# Learned estimates of DFT results for real and hypothetical materials (not calculations)

Calculations on Ba2Lu2B2TeO10 (Cmce) (T = 300 K) with ML-r²SCAN yield a median phonon group velocity (heat-carrying modes) of 2.27 km s⁻¹. Calculations on BaCaCr2O8 (R-3) (T = 300 K) with ML-r2SCAN+U yield a median phonon group velocity (heat-carrying modes) of 2.14 km s⁻¹. With ML-r2SCAN+rVV10, we obtain for Ca2SiO4 (Fddd) (T = 300 K) a median phonon group velocity (heat-carrying modes) of 3.79 km s⁻¹. With ML-r²SCAN, we obtain for Ga(SO4)F (P-1) (T = 300 K) a median phonon group velocity (heat-carrying modes) of 3.22 km s⁻¹. Calculations on Nd4N2Se3 (C2/c) (T = 300 K) with ML-r2SCAN+rVV10 yield a median phonon group velocity (heat-carrying modes) of 2.03 km s⁻¹. With ML-r2SCAN+rVV10, we obtain for SrSn2As2 (P42mc) (T = 300 K) a median phonon group velocity (heat-carrying modes) of 1.74 km s⁻¹. Calculations on SSb (P-62m) (T = 300 K) with ML-r2SCAN+rVV10 yield a median phonon group velocity (heat-carrying modes) of 1.54 km s⁻¹. Calculations on Ac2Co(SO4)2(TeO3)2 (F-43m) (at 300 K) with ML-r2SCAN+U yield a median phonon group velocity (heat-carrying modes) of 1.94 km s⁻¹. With ML-r2SCAN+rVV10, we obtain for Ag3NbTe2S2 (Cmm2) (T = 300 K) a median phonon group velocity (heat-carrying modes) of 1.39 km s⁻¹. With ML-r²SCAN, we obtain for CdMgZnF6 (P-31c) (T = 300 K) a median phonon group velocity (heat-carrying modes) of 2.48 km s⁻¹. With ML-r2SCAN+U, we obtain for Mn2BiCrO6 (Cmc21) (at 300 K) a median phonon group velocity (heat-carrying modes) of 2.35 km s⁻¹. With ML-r²SCAN, we obtain for Sm2ScSbO7 (Imma) (T = 300 K) a median phonon group velocity (heat-carrying modes) of 3.37 km s⁻¹. Calculations on Cs2Ge2S5 (C2/c) (T = 300 K) with ML-r2SCAN+rVV10 yield a median phonon group velocity (heat-carrying modes) of 1.31 km s⁻¹. With ML-r2SCAN+rVV10, we obtain for YOI (P4/nmm) (T = 300 K) a median phonon group velocity (heat-carrying modes) of 2.45 km s⁻¹. Calculations on Sr2MgP2 (Cmc21) (at 300 K) with ML-r²SCAN yield a median phonon group velocity (heat-carrying modes) of 2.73 km s⁻¹. Calculations on TlVP2S7 (C2) (T = 300 K) with ML-r²SCAN yield a median phonon group velocity (heat-carrying modes) of 1.55 km s⁻¹. With ML-r2SCAN+U+rVV10, we obtain for MgHg2Cl12 (P-1) (T = 300 K) a median phonon group velocity (heat-carrying modes) of 1.30 km s⁻¹. Calculations on Ca5Te4S (Immm) (T = 300 K) with ML-r2SCAN+rVV10 yield a median phonon group velocity (heat-carrying modes) of 2.17 km s⁻¹. With ML-r²SCAN, we obtain for CaSr(CO3)2 (R-3) (at 300 K) a median phonon group velocity (heat-carrying modes) of 2.78 km s⁻¹. Calculations on BaRh2(P2O7)2 (P-1) (T = 300 K) with ML-r²SCAN yield a median phonon group velocity (heat-carrying modes) of 2.81 km s⁻¹. Calculations on CaNiSi2O6 clinopyroxene (T = 300 K) with ML-r2SCAN+U yield a median phonon group velocity (heat-carrying modes) of 3.93 km s⁻¹. Calculations on LuWO4Cl (P-1) (T = 300 K) with ML-r²SCAN yield a median phonon group velocity (heat-carrying modes) of 2.15 km s⁻¹. Calculations on Cs4Ru2OCl10 (I4/mmm) (T = 300 K) with ML-r2SCAN+rVV10 yield a median phonon group velocity (heat-carrying modes) of 1.50 km s⁻¹. Calculations on Ba3MgO4 (R-3) (T = 300 K) with ML-r2SCAN+U yield a median phonon group velocity (heat-carrying modes) of 2.18 km s⁻¹. Calculations on RuAs2 (Pnnm) (at 300 K) with ML-r²SCAN yield a median phonon group velocity (heat-carrying modes) of 3.02 km s⁻¹. Calculations on Ba4Te3S (Cmmm) (T = 300 K) with ML-r2SCAN+rVV10 yield a median phonon group velocity (heat-carrying modes) of 1.64 km s⁻¹. With ML-r2SCAN+rVV10, we obtain for Sr2InSbSe5 (P-3) (T = 300 K) a median phonon group velocity (heat-carrying modes) of 1.68 km s⁻¹. With ML-r²SCAN, we obtain for Sr2YF7 (P21/c) (T = 300 K) a median phonon group velocity (heat-carrying modes) of 2.64 km s⁻¹. Calculations on K4Rb2Zr3Zn3Se12 (Cc) (at 300 K) with ML-r2SCAN+rVV10 yield a median phonon group velocity (heat-carrying modes) of 1.51 km s⁻¹. With ML-r²SCAN, we obtain for SrMg11Ga7P7O40 (P-1) (at 300 K) a median phonon group velocity (heat-carrying modes) of 3.79 km s⁻¹. Calculations on PO2Cl (Cc) (T = 300 K) with ML-r²SCAN yield a median phonon group velocity (heat-carrying modes) of 2.41 km s⁻¹. Calculations on Ta3TiTl2Rh3S15 (P-1) (at 300 K) with ML-r2SCAN+rVV10 yield a median phonon group velocity (heat-carrying modes) of 1.52 km s⁻¹.